## K<sub>2</sub>LiMnO<sub>4</sub> in C2/m
ML-HSE06, on the structure from r2SCAN+U+rVV10 results
high-frequency dielectric constant: 2.94

## Y<sub>2</sub>S<sub>3</sub> in Cmc2<sub>1</sub>
ML-r²SCAN results
electronic part of the relative permittivity at the r²SCAN level: 6.16

## ZrNbO4F in P2221
ML-r²SCAN results
high-frequency dielectric constant: 4.36

## Re<sub>3</sub>Pb<sub>3</sub>SO<sub>12</sub>F<sub>11</sub> in Cm
ML-r²SCAN results
electronic part of the relative permittivity at the r²SCAN level: 3.08

## Sn<sub>3</sub>S<sub>2</sub>Cl<sub>2</sub> in Amm2
ML-PBEsol+U results
high-frequency dielectric constant: 8.9

## Y3Lu2Ga3O12 in R3
ML-r²SCAN results
high-frequency dielectric constant: 3.97

## PbSe<sub>4</sub>S<sub>4</sub> in P-1
ML-HSE06 results
high-frequency dielectric constant: 7.53

## Mg<sub>5</sub>In<sub>2</sub>S<sub>8</sub> in P-3m1
ML-r2SCAN+rVV10 and HSE06 results
high-frequency dielectric constant: 4.95

## CoMnSn<sub>2</sub>O<sub>6</sub> in R3
ML-r2SCAN+U and HSE06 results
high-frequency dielectric constant: 4.65

## MgNi(NH<sub>2</sub>)<sub>2</sub>F<sub>2</sub> in P2<sub>1</sub>
ML-r²SCAN results
electronic part of the relative permittivity at the r²SCAN level: 2.81

## NaInSi<sub>2</sub>O<sub>6</sub> clinopyroxene
ML-HSE06 results
high-frequency dielectric constant: 2.77

## AgGa<sub>2</sub>AsTe<sub>2</sub> in I-4m2
ML-r2SCAN and r2SCAN+rVV10 results
high-frequency dielectric constant: 11.3